Estimated by a model fitted to DFT

## 4H-SiC (space group P63mc), single O interstitial paired with one Zn atom in place of a host Si atom at nearest-neighbour distance
ML-estimated HSE06 results
remark: shallow levels aren't counted
0/-1 level below the conduction band minimum: 2.39 eV

## rutile SnO2 (space group P42/mnm), substitutional C on the O site in the first coordination shell of interstitial Li
ML-predicted HSE06 results
remark: shallow levels aren't counted
charge transition level (+3/0) below the conduction band minimum: 0.65 eV

## CaF2 (space group Fm-3m), Hf on Ca's site next to Ti on Ca's site
ML-predicted HSE06 results
remark: shallow levels aren't counted
charge transition level (0/-1) below the conduction band minimum: 0.59 eV

## zinc-blende GaAs, Fe interstitial in the first coordination shell of the B_Ga substitutional defect
estimated HSE06 results
remark: shallow levels aren't counted
depth of the +1/0 level below the CBM: 0.56 eV

## α-quartz SiO2, substitutional Ge on the Si sublattice next to an extra, interstitial Cu atom
surrogate HSE06 results
remark: shallow levels aren't counted
transition level below conduction band (+2/+1): 6.46 eV

## monoclinic HfO2 (space group P21/c), single N interstitial paired with N substituting for O at nearest-neighbour distance
ML-estimated HSE06 results
remark: shallow levels aren't counted
charge transition level (+2/+1) below the conduction band minimum: 3.58 eV

## molybdenite (MoS2) (space group P63/mmc), nearest-neighbor pair of a missing Mo atom and In substituting for Mo
ML-HSE06 results
remark: shallow levels aren't counted
E_C − ε(-2/-3): 0.55 eV

## C (space group Fd-3m), N_C-Se_C pair
ML-estimated HSE06 results
remark: shallow levels aren't counted
distance of the +1/0 level below the conduction band: 1.14 eV

## quartz-type GeO2, C_O-Y_Ge pair
ML-HSE06 results
remark: shallow levels aren't counted
energy of the 0/-1 transition below the conduction band bottom: 1.39 eV

## monoclinic ZrO2, Hf on the Zr site paired with Te in place of one O atom
surrogate HSE06 results
remark: shallow levels aren't counted
0/-1 thermodynamic level below the CBM: 0.17 eV

## anatase TiO2 (space group I41/amd), extra Cl atom between lattice sites immediately neighbouring the Y_Ti substitutional defect
ML-HSE06 results
remark: shallow levels aren't counted
CBM-referenced depth of ε(0/-1): 0.89 eV

## bixbyite In2O3 (space group Ia-3), Y-on-In substitution next to In at a site normally held by O
ML-HSE06 results
remark: shallow levels aren't counted
depth of the +1/0 level below the CBM: 0.3 eV